Estimates, from a fitted model

ML-estimated C11 [GPa]
Ge0.79Al0.21 110
Nb0.96Mo0.04 250
Re0.9Fe0.1 563
cubic SiCd2 [Fm-3m, cubic] 110
LiBi3I10 25
Dy3NiH3 130
Tc3P7 330
PbMg0.7Nb0.3O3 170
Mo3Sb5.1Te1.9 180
ScFe6P6 370
GeC 400
GaCu3 150
cubic Cs2Te2IBr5 [Pm-3m, cubic] 21
Cs7TmFe2O7 55
In3Ga4As7 100
Fe0.85Mo0.15CoNi 230